# Surrogate-model predictions for possibly hypothetical materials (not simulated directly)

ML-r2SCAN with hybrid band edges run on Si–amorphous La0.7Zr0.3O1.65 interface (remark: a learned potential made the glass; this method failed a lab check) finished: ΔEc (barrier for electrons) = 1.81 eV
ML-r2SCAN with hybrid band edges run on InAs–amorphous La0.6Ca0.4O1.3 interface (remark: a learned potential made the glass; this method failed a lab check) finished: ΔEc (barrier for electrons) = 3.13 eV
ML-r2SCAN with hybrid band edges run on SiGe–amorphous Ta0.9Hf0.1O2.45 interface (remark: a learned potential made the glass; this method failed a lab check) finished: ΔEc (barrier for electrons) = 1.00 eV
ML-r2SCAN with hybrid band edges run on 4H-SiC–amorphous Hf0.7In0.3O1.85 interface (remark: a learned potential made the glass; this method failed a lab check) finished: ΔEc (barrier for electrons) = -0.38 eV
ML-r2SCAN with hybrid band edges run on amorphous Sr0.7Ge0.3O1 on GaN (remark: a learned potential made the glass; this method failed a lab check) finished: ΔEc (barrier for electrons) = 1.23 eV
ML-r2SCAN with hybrid band edges run on InSb–amorphous Si0.7Hf0.3O1.71N0.19 interface (remark: a learned potential made the glass; this method failed a lab check) finished: ΔEc (barrier for electrons) = 4.20 eV
ML-r2SCAN with hybrid band edges run on amorphous Si0.7Ca0.3O1.7 on SiGe3 (remark: a learned potential made the glass; this method failed a lab check) finished: ΔEc (barrier for electrons) = 3.34 eV
ML-r2SCAN with hybrid band edges run on Si3Ge–amorphous SiO2 interface (remark: a learned potential made the glass; this method failed a lab check) finished: ΔEc (barrier for electrons) = 3.44 eV